Predictions of a model fitted to DFT for possibly hypothetical materials

Formula & Symmetry & Method & Result \\
\hline
MgRh4Sn & C2/m & ML-r²SCAN & plasmonic quality −ε1/ε2 at 633 nm 0.3 \\
Mg4AsSe3 & R-3m & ML-r2SCAN+rVV10 & hydrostatic bulk modulus 67 GPa \\